ML-r2SCAN meta-GGA gives the (110) surface plane of monoclinic MgRhF5 in C2/c, No. 15 (from the bulk band edges) an ionization energy of 7.87 eV.

ML-HSE06 hybrid DFT gives the (110) surface plane of monoclinic LiSmAs4Se12 in C2/c, No. 15 (from the bulk band edges) (remark: 4f levels left out) an ionization energy of 6.09 eV.

ML-HSE06 hybrid DFT predicts that the (100) surface plane of monoclinic KNaMnAs2O6 in P21, No. 4 (from the bulk band edges) has an ionization energy of 5.28 eV.

ML-r2SCAN meta-GGA predicts that the (101) surface plane of tetragonal Ra4OF6 in P42/nmc, No. 137 (from the bulk band edges) has an ionization energy of 4.32 eV.

ML-HSE06 hybrid DFT gives the (001) surface plane of tetragonal K7O2BrCl2 in I4/mmm, No. 139 (from the bulk band edges) an ionization energy of 3.04 eV.

ML-HSE06 hybrid DFT gives the (201) surface plane of monoclinic Ba3Ga10SiO20 in C2/m, No. 12 (from the bulk band edges) an ionization energy of 7.48 eV.

ML-r2SCAN meta-GGA gives the (103) surface plane of tetragonal Sr3Cu2Sc2O5Se2 in I4/mmm, No. 139 (from the bulk band edges) an ionization energy of 3.49 eV.

ML-HSE06 hybrid DFT predicts that the (201) surface plane of orthorhombic Cu4GeO6 in C222, No. 21 (from the bulk band edges) has an ionization energy of 7.10 eV.

ML-HSE06 hybrid DFT gives the (110) surface plane of tetragonal CaMg2Al6O12 in I-4, No. 82 (from the bulk band edges) an ionization energy of 7.93 eV.

ML-r2SCAN meta-GGA predicts that the (01-12) surface plane of rhombohedral La6IrO12 in R-3, No. 148 (from the bulk band edges) has an ionization energy of 4.15 eV.

ML-HSE06 hybrid DFT gives the (101) surface plane of tetragonal AuMg2LaSe4 in I-42m, No. 121 (from the bulk band edges) an ionization energy of 5.79 eV.

ML-r2SCAN+rVV10 predicts that the (11-23) surface plane of rhombohedral BeAlAsSe in R3m, No. 160 (from the bulk band edges) has an ionization energy of 5.68 eV.

ML-r2SCAN meta-GGA gives the (11-1) surface plane of monoclinic Mg3F8 in P21/c, No. 14 (from the bulk band edges) an ionization energy of 10.16 eV.

ML-r2SCAN+rVV10 predicts that the (121) surface plane of tetragonal PtIn2Se4 in I4/m, No. 87 (from the bulk band edges) has an ionization energy of 5.83 eV.

ML-HSE06 hybrid DFT gives the (22-1) surface plane of monoclinic SbO2 in C2/c, No. 15 (from the bulk band edges) an ionization energy of 7.56 eV.

ML-r2SCAN+rVV10 gives the (10-11) surface plane of hexagonal BiGeSe2I in P63mc, No. 186 (from the bulk band edges) an ionization energy of 5.48 eV.

ML-r2SCAN+rVV10 gives the (71-2) surface plane of monoclinic K3LaBi2S6 in C2/m, No. 12 (from the bulk band edges) an ionization energy of 4.89 eV.

ML-HSE06 hybrid DFT gives the (001) surface plane of orthorhombic BaYCuTe3 in Cmcm, No. 63 (from the bulk band edges) an ionization energy of 4.65 eV.

ML-HSE06 hybrid DFT predicts that the (110) surface of C18H16O5 in P-1 (from the bulk band edges) has an ionization energy of 6.01 eV.

ML-HSE06 hybrid DFT gives the (01-15) surface plane of rhombohedral CdGa2Se2 in R-3m, No. 166 (from the bulk band edges) an ionization energy of 4.94 eV.

ML-r2SCAN meta-GGA gives the (100) surface plane of monoclinic CuGe3S8F48 in C2/m, No. 12 (from the bulk band edges) an ionization energy of 8.63 eV.

ML-r2SCAN meta-GGA gives the (010) surface plane of orthorhombic Cu2CaGeS4 in Pmn21, No. 31 (from the bulk band edges) an ionization energy of 5.26 eV.

ML-r2SCAN meta-GGA gives the (102) surface plane of monoclinic Li2PdF4 in P21/c, No. 14 (from the bulk band edges) an ionization energy of 6.22 eV.

ML-HSE06 hybrid DFT gives the (001) surface of Cs2TlCuO2 in C2/c (from the bulk band edges) an ionization energy of 3.03 eV.